crystal	space group	system	method	remark	Ec − ε(0/−) [eV]
AgCoS2	#160	Ni substitutional on Ag (Ni(Ag))	ML-HSE06 hybrid DFT	further charges may be stable	0.23
Cu3SnGe2	#71	Sn vacancy defect (Vac(Sn))	ML-HSE06 hybrid DFT	further charges may be stable	0.79
ScPdAs	#216	As vacancy defect (Vac(As))	ML-r2SCAN with HSE06 band edges	further charges may be stable	0.22
BaSiCl6	#166	O substitutional on Cl (O(Cl))	ML-r2SCAN with HSE06 band edges	further charges may be stable	3.42
AgCuCdSiS4	#82	N substitutional on S (N(S))	ML-DD-RSH-CAM	further charges may be stable	1.63
Ca5Bi3F	#140	Li substitutional on Ca (Li(Ca))	ML-HSE06 hybrid DFT	further charges may be stable	0.37
BaSrCa4O6	#70	O vacancy defect (Vac(O))	ML-DD-RSH-CAM	further charges may be stable	0.39
K3VO3Se	P21/m	Cl on Se's site	ML-r2SCAN with HSE06 band edges	further charges may be stable	0.25
Li3InF6	P21/c	F vacancy	ML-r2SCAN with HSE06 band edges	further charges may be stable	1.77
LaCuSe2	P21/c	interstitial H	ML-r2SCAN with HSE06 band edges	further charges may be stable	0.96
MgZnSiTe4	#82	Te vacancy defect (Vac(Te))	ML-r2SCAN with HSE06 band edges	further charges may be stable	0.58
ordered In0.2Al0.8Sb	#44	Sb self-interstitial (Sb(i))	ML-r2SCAN+rVV10 with HSE06 band edges	further charges may be stable	0.84
ordered Mg0.5Cd0.5SnAs2	#82	Li substitutional on Mg (Li(Mg))	ML-DD-RSH-CAM	further charges may be stable	0.84
GaAl2As3	#9	Mg substitutional on Ga (Mg(Ga))	ML-HSE06 hybrid DFT	further charges may be stable	2.07
copper manganese tin selenide (Cu2MnSnSe4)	#82	Cu vacancy defect (Vac(Cu))	ML-r2SCAN with HSE06 band edges	further charges may be stable	0.83
trisodium borate (Na3BO3)	#7	O vacancy defect (Vac(O))	ML-HSE06 hybrid DFT	further charges may be stable	0.01